PbHfO3/LaGa0.75Sc0.25O3 on LaInO3(001) / an ML model of a dielectric-dependent hybrid with spin–orbit coupling (remark: this method failed a lab check) / valence band step from the second layer to the first layer 0.74 eV